Surrogate-model predictions

{"formula": "film of Ti5Se4(110) on WN(0001)", "xc": "surrogate r²SCAN+rVV10", "work of separation [J/m²]": 2.78}
{"formula": "film of Ru2B3(10-11) on Nb(110)", "xc": "surrogate r²SCAN+rVV10", "work of separation [J/m²]": 5.46}
{"formula": "RuAl(110) on CaSnO3(001) (orthorhombic perovskite structure)", "xc": "surrogate r²SCAN+rVV10", "remark": "this method failed a lab check: a work of adhesion's change between two substrates", "work of separation [J/m²]": 2.22}
{"formula": "film of InSe(0001) [P63/mmc] on RbDyO2(0001)", "xc": "surrogate r²SCAN+rVV10", "work of separation [J/m²]": 0.26}
{"formula": "film of Zr5Te4(110) on SrH2(100)", "xc": "surrogate r²SCAN+rVV10", "remark": "this method failed a lab check: work of separation", "work of separation [J/m²]": 1.08}
{"formula": "film of CrB(010) on PdSe2(001)", "xc": "surrogate r²SCAN+rVV10", "remark": "this method failed a lab check: work of separation", "work of separation [J/m²]": 2.16}
{"formula": "NiAl(110) bonded to B-terminated MgB2(0001) (aluminium diboride type)", "xc": "surrogate r²SCAN+rVV10", "remark": "this method has passed no lab check, and failed one on pairs that react", "work of separation [J/m²]": 4.08}
{"formula": "film of ScAl3(110) on Na2Te(110)", "xc": "surrogate r²SCAN+rVV10", "remark": "this method failed a lab check: work of separation", "work of separation [J/m²]": 0.72}
{"formula": "film of YIr2(111) on GaF3(0001)", "xc": "surrogate r²SCAN+rVV10", "remark": "this method failed a lab check: work of separation", "work of separation [J/m²]": 3.02}
{"formula": "film of TaC(100) on Sr3Ti2O7(001)", "xc": "surrogate r²SCAN+rVV10", "remark": "this method failed a lab check: work of separation", "work of separation [J/m²]": 0.99}
{"formula": "film of SiTe2(01-11) on Ag(111)", "xc": "surrogate r²SCAN+rVV10", "work of separation [J/m²]": 0.93}
{"formula": "film of Bi2TeO6(010) on BiOF(001)", "xc": "surrogate r²SCAN+rVV10", "work of separation [J/m²]": 1.06}
{"formula": "film of cubic HfO2(110) on SiC(110) [F-43m]", "xc": "surrogate r²SCAN+rVV10", "work of separation [J/m²]": 2.52}
{"formula": "film of ZrIr3(100) on Co2MnSi(211)", "xc": "surrogate r²SCAN+rVV10", "work of separation [J/m²]": 4.86}
{"formula": "film of Lu(10-11) on ThSiO4(100)", "xc": "surrogate r²SCAN+rVV10", "remark": "this method failed a lab check: work of separation", "work of separation [J/m²]": 1.9}
{"formula": "Re(0001) bonded to TiSi2(111) (C49 structure)", "xc": "surrogate r²SCAN+rVV10", "remark": "this method has passed no lab check, and failed one on pairs that react", "work of separation [J/m²]": 3.97}